Learned estimates of DFT results for materials that may not exist.

formula  functional  remark  density [g/cm³]
Al–Ca–O glass (33.7 at.% Al, 7.9 at.% Ca and 58.4 at.% O)  ML-r²SCAN+rVV10  a learned potential made the glass  3.02
TaSiSeS glass (atomic ratio Ta:Si:Se:S = 18:31:31:20)  ML-r²SCAN+rVV10  a learned potential made the glass  4.65
In–Si–Zn–O glass (17.8 at.% In, 12.2 at.% Si, 9.5 at.% Zn and 60.6 at.% O)  ML-r²SCAN+rVV10  a learned potential made the glass  5.16
Sn–La–Si–W–O glass (21.6 at.% Sn, 6.8 at.% La, 3.4 at.% Si, 2 at.% W and 66.2 at.% O)  ML-r²SCAN+rVV10  a learned potential made the glass  6.15
amorphous B17Ni75P8  ML-r2SCAN  a learned potential made the glass  8.17
NiB glass (atomic ratio Ni:B = 55:45)  ML-r2SCAN  a learned potential made the glass  7.33
amorphous Co79La21  ML-r2SCAN  a learned potential made the glass  7.77
amorphous Sr36Te64  ML-r²SCAN+rVV10  a learned potential made the glass  5.08
Sn–Ge–Zn–O glass (24.7 at.% Sn, 5.9 at.% Ge, 4.2 at.% Zn and 65.3 at.% O)  ML-r²SCAN+rVV10  a learned potential made the glass  6.15
amorphous P41Al39Nb20 oxynitride with 45% N  ML-r²SCAN+rVV10  a learned potential made the glass  3.57
TiAgTe glass (atomic ratio Ti:Ag:Te = 62:7:31)  ML-r²SCAN+rVV10  a learned potential made the glass  5.66
Si–P–Al–O glass (26.4 at.% Si, 4.3 at.% P, 2.3 at.% Al and 67 at.% O)  ML-r²SCAN+rVV10  a learned potential made the glass  2.26
Zn–Al–O glass (41 at.% Zn, 7.2 at.% Al and 51.8 at.% O)  ML-r²SCAN+rVV10  a learned potential made the glass  5.07
amorphous Zr37Si32Al31 oxynitride with 50% N  ML-r²SCAN+rVV10  a learned potential made the glass  4.10
Si–Ba–Mg–Ti–O glass (14.7 at.% Si, 11.5 at.% Ba, 7.5 at.% Mg, 6 at.% Ti and 60.3 at.% O)  ML-r²SCAN+rVV10  a learned potential made the glass  3.82
amorphous Mg60Ge20Nb11Ga9 oxide  ML-r²SCAN+rVV10  a learned potential made the glass  3.96
amorphous Pb60Cu40 oxide  ML-r²SCAN+rVV10  a learned potential made the glass  7.63
amorphous Al78Ca15Ge7 oxide  ML-r²SCAN+rVV10  a learned potential made the glass  3.21
amorphous Cr82B18 oxynitride with 58% N  ML-r²SCAN+rVV10  a learned potential made the glass  4.30
Si–Zr–O glass (23.7 at.% Si, 9.7 at.% Zr and 66.7 at.% O)  ML-r²SCAN+rVV10  a learned potential made the glass  3.01
amorphous Hf76Si24 oxynitride with 82% N  ML-r²SCAN+rVV10  a learned potential made the glass  8.84
CaSi glass (atomic ratio Ca:Si = 58:42)  ML-r2SCAN  a learned potential made the glass  2.15
Si–Ta–Bi–O glass (25.5 at.% Si, 4.3 at.% Ta, 3.3 at.% Bi and 66.8 at.% O)  ML-r²SCAN+rVV10  a learned potential made the glass  3.54
amorphous Ta63P19B11Si7  ML-r2SCAN  a learned potential made the glass  13.21